an ML model of the study of adsorption in HSE06 (starting from r2SCAN's structures) predicts that a (0001)-oriented surface of ScBe₄C₂N (R3̄m) has an adsorption energy of Cl by HSE06 of -1.30 eV.